WLa6O12 (No. 148), vacancy-mediated La self-diffusion, ion charge: 3, path: the easiest by ML-r2SCAN on a learned potential's paths => diffusion barrier 2.22 eV
MgScO(BO3) (Pnma), Mg migration by the vacancy mechanism, charge: 2, path: the easiest by ML-HSE06 on a learned potential's paths => diffusion barrier 1.27 eV
YRh3Sb (I4mm), Sb migration by the vacancy mechanism, path: the easiest by ML-r2SCAN on a learned potential's paths => diffusion barrier 1.73 eV
C14H12N2O3 (No. 2), vacancy-mediated O self-diffusion, ion charge: -2, path: the easiest by ML-r2SCAN+rVV10 on a learned potential's paths => diffusion barrier 1.02 eV
calcium metatantalate (CaTa2O6) (No. 60), vacancy-mediated O self-diffusion, ion charge: -2, path: the easiest by ML-r2SCAN on a learned potential's paths => diffusion barrier 0.95 eV
Al2SiTe (No. 115), diffusion of interstitial Al, ion charge: 1, path: the easiest by ML-HSE06 on a learned potential's paths => diffusion barrier 0.59 eV
AgFr2Sb (No. 63), vacancy-mediated Fr self-diffusion, ion charge: 1, path: the easiest by ML-r2SCAN+rVV10 on a learned potential's paths => diffusion barrier 0.23 eV
cadmium niobate (Cd2Nb2O7) (No. 122), vacancy-mediated O self-diffusion, ion charge: -2, path: the easiest by ML-r2SCAN on a learned potential's paths => diffusion barrier 0.61 eV